Predictions of a model fitted to DFT (not first-principles results).

When the ScPd2Ga/AlN(10-10) contact is calculated with ML-r2SCAN with HSE06 band edges (remark: this method failed a lab check), the n-type barrier height is 2.58 eV.
We ran ML-r2SCAN meta-GGA on Bi7Ni4PO24 [Pmm2] and found that its formation energy is -1.15 eV per atom.
We ran ML-r2SCAN+rVV10 on the single-layer InSe/Pt(100) interface and found that its work of separation without relaxation is 1.39 J m-2.
When NaVMoO6 [P1] is calculated with ML-r2SCANh, the electronic contribution to the dielectric constant is 4.16.